Estimated by a model fitted to DFT

formula; symmetry; case; functional; remark; result
HfSiO4; I41/amd; Sb on Hf's site next to Sb on Hf's site; estimated HSE; shallow levels aren't counted; (+2/0) charge transition level below the CBM 3.4 eV
alpha-Al2O3; R-3c; S on O's site next to a vacancy of O; estimated HSE; -; binding energy of the complex (S_O[0] + Vac_O[−2] → (S_O-Vac_O)[−2], energy released on pairing) 0.98 eV
h-BN; P63/mmc; Li on B's site next to Sb on B's site; ML-estimated HSE; -; binding energy of the complex (Li_B[0] + Sb_B[+2] → (Li_B-Sb_B)[+2], energy released on pairing) 1.9 eV
HfZrO4; Pc; Al on Hf's site next to Li on Hf's site, an ordered alloy; ML-estimated HSE; shallow levels aren't counted; (0/−1) charge transition level below the CBM 4.25 eV
baddeleyite-type HfO2; -; defect pair of an interstitial Cu atom and an O interstitial (Cu_i–O_i); ML-HSE; -; binding energy of the complex (Cu_i[+2] + O_i[+1] → (Cu_i-O_i)[+3], energy released on pairing) -0.01 eV
4H-SiC; -; defect pair of W at the Si position and an interstitial Mn atom (W_Si–Mn_i); surrogate HSE; -; binding energy of the complex (W_Si[+2] + Mn_i[+1] → (W_Si-Mn_i)[+3], energy released on pairing) -0.3 eV
α-GaN; -; defect pair of Hf at the Ga position and La at the Ga position (Hf_Ga–La_Ga); ML-HSE; -; binding energy of the complex (neutral defects, energy released on pairing) 0.12 eV
diamond cubic Si; Fd-3m; Zn on Si's site next to interstitial N; ML-predicted HSE; -; binding energy of the complex (neutral defects, energy released on pairing) 1.73 eV